Estimated by a model fitted to DFT

Task: estimate the surrogate r²SCAN+rVV10 result for trigonal AgScSe2 (10-10) on top of hexagonal InGaO3 (0001).
Answer: work of separation (WoS) 1 J/m²

Task: estimate the surrogate r²SCAN+rVV10 result for bcc Cr (100) on top of orthorhombic Al4CO4 (010) (remark: this method failed a lab check: work of separation).
Answer: work of separation (WoS) 1.1 J/m²

Task: estimate the surrogate r²SCAN+rVV10 result for monoclinic Ni3Sn4 (20-1) on top of triclinic Fe3Al2Si3 (001) (remark: this method failed a lab check: work of separation).
Answer: work of separation (WoS) 2.9 J/m²

Task: estimate the surrogate r²SCAN+rVV10 result for Ca (001) on top of Sr2TiO4 (001) (remark: this method failed a lab check: a work of adhesion's change between two substrates).
Answer: interfacial cleavage energy 0.8 J/m²

Q: What does surrogate r²SCAN+rVV10 give for TaN (10-10) (P-6m2) on top of hexagonal VB2 (10-11)?
A: The work of separation (WoS) is 2.2 J/m².

Q: What does surrogate r²SCAN+rVV10 give for Pm-3n Nb3Au(110) on R-3m KNdS2(10-14) (remark: this method failed a lab check: work of separation)?
A: The work of separation (WoS) is 1.6 J/m².

Task: estimate the surrogate r²SCAN+rVV10 result for Fdd2 Y3Ge5(001) on P63/mmc Mo2GaC(0001).
Answer: work of separation (WoS) 3.6 J/m²

Q: What does surrogate r²SCAN+rVV10 give for Pm-3m LaPb3(110) on P63/mmc Ru(10-11)?
A: The work of separation (WoS) is 2.9 J/m².

Q: What does surrogate r²SCAN+rVV10 give for Pmmn RuB2(110) on Pbcn V2C(010)?
A: The work of separation (WoS) is 4.6 J/m².

Task: estimate the surrogate r²SCAN+rVV10 result for orthorhombic Ag3Sn (100) on top of tetragonal Zr2Ni (110).
Answer: work of separation (WoS) 2.7 J/m²

Task: estimate the surrogate r²SCAN+rVV10 result for trigonal CaMg2Sb2 (0001) on top of trigonal MgI2 (0001).
Answer: work of separation (WoS) 0.2 J/m²

Task: estimate the surrogate r²SCAN+rVV10 result for B2 PrCd (110) on top of TaN (11-20) (P-62m).
Answer: work of separation (WoS) 2.5 J/m²

Task: estimate the surrogate r²SCAN+rVV10 result for tetragonal CdSiAs2 (110) on top of cubic AlAs (110).
Answer: work of separation (WoS) 1.6 J/m²

Task: estimate the surrogate r²SCAN+rVV10 result for tetragonal TaO2 (100) on top of layered perovskite Ca3Ti2O7 (110) (remark: this method failed a lab check: work of separation).
Answer: work of separation (WoS) 1.2 J/m²

Task: estimate the surrogate r²SCAN+rVV10 result for CsCl-type TbMg (110) on top of orthorhombic FeP2 (101) (remark: this method failed a lab check: work of separation).
Answer: work of separation (WoS) 3.2 J/m²

Task: estimate the surrogate r²SCAN+rVV10 result for rhombohedral Zr3O (0001) on top of cubic RbAu (110) (remark: this method failed a lab check: work of separation).
Answer: work of separation (WoS) 1.8 J/m²

Q: What does surrogate r²SCAN+rVV10 give for NiAl (110) on top of Pd2Si (11−21) (remark: this method has passed no lab check, and failed one on pairs that react)?
A: The interfacial cleavage energy is 3.1 J/m².

Q: What does surrogate r²SCAN+rVV10 give for orthorhombic perovskite YScO3 (110) on top of rhombohedral ZnPdF6 (01-12)?
A: The work of separation (WoS) is 1.5 J/m².

Q: What does surrogate r²SCAN+rVV10 give for Im-3m V(110) on F-43m GaAs(100) (remark: this method failed a lab check: work of separation)?
A: The work of separation (WoS) is 3.3 J/m².

Task: estimate the surrogate r²SCAN+rVV10 result for ferroelectric orthorhombic HfO2 (100) on top of antifluorite K2S (110).
Answer: work of separation (WoS) 0.9 J/m²

Task: estimate the surrogate r²SCAN+rVV10 result for rock-salt NbN (100) on top of cubic ScAl3 (100).
Answer: work of separation (WoS) 1.8 J/m²

Task: estimate the surrogate r²SCAN+rVV10 result for Cu3Au-type HfIr3 (110) on top of cubic Bi2Sn2O7 (110) (remark: this method failed a lab check: work of separation).
Answer: work of separation (WoS) 3.1 J/m²

Task: estimate the surrogate r²SCAN+rVV10 result for B2 NdCd (110) on top of palmierite-type Sr3V2O8 (0001) (remark: this method failed a lab check: work of separation).
Answer: work of separation (WoS) 1 J/m²

Q: What does surrogate r²SCAN+rVV10 give for fluorite-type PtIn2 (111) on top of hexagonal Na3As (0001) (remark: this method failed a lab check: work of separation)?
A: The work of separation (WoS) is 0.8 J/m².